Neural-network predictions (not first-principles results).

At the ML-DFT (r2SCAN) level, Ca$_2$Zn$_3$InGa$_4$ [P-4m2, No. 115] shows a predicted VBM–CBM gap of 0.00 eV.

According to ML-r2SCAN+rVV10, C$_{12}$H$_{16}$N$_4$Na [C2/c, No. 15] has a G of 5.5 GPa.

According to ML-hybrid DFT (HSE06), CrSeO$_4$·5H$_2$O [P-1, No. 2] has an ε$_∞$ of 2.43.

According to ML-r2SCAN+rVV10, the (103) surface of Li$_2$MgBe$_2$Cd$_2$B$_4$As$_{10}$ [I-42m, No. 121] has an E$_{vac}$ − E$_F$ of 4.59 eV.

At the ML-DFT (r2SCAN) level, the (100) surface of Al3Si2Ni4 [Pnma] shows an E$_{vac}$ − E$_F$ of 4.57 eV.

According to ML-r2SCAN+rVV10, Y(0001) on Ca-ended CaZrO3(010) (orthorhombic perovskite structure) (remark: this method failed a lab check) has a work of interfacial separation per unit area of 1.55 J/m2.

At the ML-r2SCAN with HSE06 band edges level, a Ru interstitial in boron monoarsenide [F-43m, No. 216] (in the growth that favours it most) (remark: further charges may be stable) shows a ΔH$_f$ (E$_F$ = E$_{VBM}$ + E$_g$/2) of 5.47 eV.

At the ML-r2SCAN+rVV10 with HSE06 band edges level, monolayer HfSe2 on Y(10-10) (remark: this method failed a lab check) shows an n-type Schottky barrier of 0.24 eV.

At the ML-DFT (r2SCAN) level, yttrium chromate(VI) [Fddd, No. 70] (remark: without LO-TO splitting) shows a highest Γ-point phonon frequency of 1024 cm^-1.

According to ML-r2SCAN+rVV10, amorphous Zr86Ge14 oxide (remark: a learned potential made the glass) has a Young's modulus (Y) of 131 GPa.

At the ML-HSE06 with spin–orbit coupling level, In0.625Ga0.375N/In0.125Al0.8125Ga0.0625N on ZnO(0001) (remark: this method failed a lab check) shows a conduction band offset ΔE$_c$ (positive if lower in the first layer) of 1.68 eV.

According to ML-DFT (r2SCAN), an Al$_3$Pb gate on amorphous HfSiO$_4$ (remark: a learned potential made the glass) has an unrelaxed W$_{ad}$ of 0.71 J/m2.

At the ML-r2SCAN+rVV10 with HSE06 band edges level, the NbSe$_2$/SnS monolayer junction (remark: this method failed a lab check) shows an n-type Schottky barrier of 1.87 eV.

At the ML model of a dielectric-dependent hybrid with spin–orbit coupling level, the La$_{0.5}$Y$_{0.5}$Ga$_{0.25}$Sc$_{0.75}$O$_3$/LaAl$_{0.5}$Y$_{0.5}$O$_3$ interface on a (001) SrZr$_{0.5}$Hf$_{0.5}$O$_3$ substrate (remark: this method failed a lab check) shows a conduction band offset ΔE$_c$ (positive if lower in the first layer) of 0.35 eV.

At the ML-r2SCANh level, ZnAl2SiN4 [Pc] shows a predicted VBM–CBM gap of 5.20 eV.

According to ML-hybrid DFT (HSE06), Ag$_{16}$ScAl$_7$B$_8$O$_{32}$ [I-4, No. 82] has a predicted VBM–CBM gap of 2.15 eV.

According to ML-PBE0, GaAlTiO$_5$ [Pnma, No. 62] has a predicted VBM–CBM gap of 5.83 eV.

At the ML-r2SCAN with HSE06 band edges level, a Mg-on-Au antisite defect in MgAu$_2$SnS$_4$ [P2, No. 3] (in the growth that favours it most) (remark: further charges may be stable) shows a ΔH$_f$ (E$_F$ = E$_{VBM}$ + E$_g$/2) of 1.12 eV.

According to ML-DFT (r2SCAN), Sr2ZnP2 [Cmc21] has an ε$_∞$ of 8.2.

According to ML-r2SCAN+rVV10, KTmTeSe [R3m] has a formation enthalpy of -1.82 eV/atom.

According to ML-DFT (r2SCAN), a neutral vacancy in face-centered cubic metallic lithium (Li-rich) has a formation energy E$_f$ of 0.60 eV.

According to ML-DFT (r2SCAN), a Zr$_3$La gate on amorphous ZrO$_2$ (remark: a learned potential made the glass) has an unrelaxed W$_{ad}$ of 3.61 J/m2.

According to ML-DFT (r2SCAN), ordered CaTh$_3$Mn$_6$Al$_{1.5}$Ga$_{0.5}$ [I-4m2, No. 119] has a formation enthalpy of -0.15 eV/atom.

At the ML-r2SCAN+rVV10 level, non-crystalline GeO$_2$–Al$_2$O$_3$–K$_2$O–P$_2$O$_5$ (81.7 mol% GeO$_2$, 7.7 mol% Al$_2$O$_3$, 6.5 mol% K$_2$O, 4.1 mol% P$_2$O$_5$) (remark: a learned potential made the glass) shows a Young's modulus (Y) of 48.3 GPa.

At the ML-DFT (r2SCAN) level, amorphous Sc72Ta28 oxynitride with 49% N (remark: a learned potential made the glass) shows a total dielectric constant (electronic + ionic) of 25.6.

According to ML-r2SCAN+rVV10 with HSE06 band edges, a RuAl(110) coating on corundum-structured In$_2$O$_3$(0001) has an n-type Schottky barrier of -0.53 eV.

According to ML-r2SCAN+rVV10, a Cu$_3$Au(111) coating on Ta-terminated Ta$_2$B(001) (remark: this method failed a lab check) has a work of interfacial separation per unit area of 4.07 J/m2.

At the ML-hybrid DFT (HSE06) level, the (01-1) surface of Cu(OCAs)$_2$ [P-1, No. 2] (from the bulk band edges) shows a VBM depth below vacuum of 5.92 eV.

According to ML-r2SCAN+rVV10, the (101) surface of Ba$_4$P$_2$O [I4/mmm, No. 139] has a specific surface energy of 0.58 J/m2.

According to ML-DFT (r2SCAN), the (103) surface of Hf$_3$Ti$_3$Si$_6$Bi$_2$O$_{27}$ [P4$_2$/mnm, No. 136] (from the bulk band edges) has a VBM depth below vacuum of 7.42 eV.

According to ML-DFT (r2SCAN), the (100) surface of Na$_2$ZrGeO$_5$ [P4/nmm, No. 129] (from the bulk band edges) has a VBM depth below vacuum of 5.66 eV.

According to ML-hybrid DFT (HSE06), a N-on-In antisite defect in ordered In$_{0.125}$Al$_{0.875}$N [Cm, No. 8] (remark: further charges may be stable) has a (1+/0) donor level above the valence band of 2.28 eV.